A fitted model's guesses for possibly hypothetical materials (not first-principles results).

Q: What does ML-r2SCAN meta-GGA give for tetragonal Ca2Pt4Ge3P in P-4m2?
A: The Im ε_inter at ħω = 1.25 eV is 27.3.

Q: What does ML-r2SCAN meta-GGA give for Y3CaN in Cmcm?
A: The resistivity–mean free path product along the worst axis is 96 ×10⁻¹⁶ Ω m².